According to ML-r²SCAN, Ti3TaZr4 in Cmmm, no. 65 has an elastic constant (C44) of 43.0 GPa.
At the ML-r2SCAN shifted to the HSE06 gap with spin–orbit coupling level, K2PbUO6 in Fm-3m, no. 225 shows a predicted onset above band gap of 0.267 eV.